K6Na3InSb4 [P63/mmc], at 300 K by ML-r2SCAN+rVV10 → thermal-conductivity-weighted median phonon lifetime 10.0 ps
ordered BaSe0.75S0.25 [R-3m], 300 K by ML-r2SCAN+rVV10 → thermal-conductivity-weighted median phonon lifetime 17.3 ps
Be2MgSe3 [Cc], 300 K by ML-r2SCAN meta-GGA → thermal-conductivity-weighted median phonon lifetime 47 ps
O5Se3Si5Te2 [P21], 300 K by ML-r2SCAN+rVV10 → thermal-conductivity-weighted median phonon lifetime 15.1 ps
AcPbSe3Tl [P21/m], 300 K by ML-r2SCAN+rVV10 → thermal-conductivity-weighted median phonon lifetime 9.3 ps
xenotime-type AsGdO4, 300 K by ML-r2SCAN meta-GGA → thermal-conductivity-weighted median phonon lifetime 14.8 ps
BaGeN2 [Pbca], 300 K by ML-r2SCAN meta-GGA → thermal-conductivity-weighted median phonon lifetime 10.6 ps
CoGaSb3Se7 [P63], 300 K by ML-r2SCAN meta-GGA → thermal-conductivity-weighted median phonon lifetime 10.4 ps
CoCs4Cu2F10 [P-1], 300 K by ML-r2SCAN+U → thermal-conductivity-weighted median phonon lifetime 6.2 ps
Co5GaO8 [R-3m], 300 K by ML-r2SCAN+U → thermal-conductivity-weighted median phonon lifetime 37.7 ps
Rh2Se3Si3 [R-3], 300 K by ML-r2SCAN+rVV10 → thermal-conductivity-weighted median phonon lifetime 36.5 ps
Gd3O17Sr3TaY5 [I-43m], 300 K by ML-r2SCAN meta-GGA → thermal-conductivity-weighted median phonon lifetime 12.5 ps